ML estimates

We ran an ML model of the study of a defect (r²SCAN+rVV10, against HSE06's band edges) on a La-for-Mg substitution in hexagonal Mg$_3$RuI$_8$ (#186) (remark: further charges may be stable) and found that its ΔE$_f$ of the defect at midgap under optimal growth conditions for its formation is 1.70 eV. When an YB$_2$/GaSb(110) Schottky junction is calculated with ML-DFT-r2SCAN, the γ$_{int}$ is 0.61 J/m². We ran ML-HSE06+SOC on the interface of In$_{0.1875}$Al$_{0.0625}$Ga$_{0.75}$Sb with InAs, strained to CdSe$_{0.6875}$Te$_{0.3125}$ (001) (remark: this method failed a lab check) and found that its VBO (In$_{0.1875}$Al$_{0.0625}$Ga$_{0.75}$Sb − InAs) is 0.51 eV. When trigonal BaMo(AsSe$_4$)$_2$ (#147) is calculated with ML-r²SCAN+U, the m$_h$* is 1.43 m₀.